Learned estimates of DFT results for known or invented materials

Formula; Symmetry; Case; Theory; Remark; Result
O8Pd3Ta2; Pbam; oxygen-site vacancy; ML-hybrid DFT (HSE06); further charges may be stable; transition level ε(+1/0) measured from the VBM 0.81 eV
Eu on InAlAs2(001); -; -; ML-DFT (r2SCAN); -; interface energy per unit area -3.04 J/m²
FeAl on GaP(001); -; -; ML-DFT (r2SCAN); -; interface energy per unit area 0.85 J/m²
Im-3m Nb(100) on Pm-3m YPd3(111); -; -; ML-r2SCAN+rVV10; this method failed a lab check; interfacial work of separation 3.32 J/m²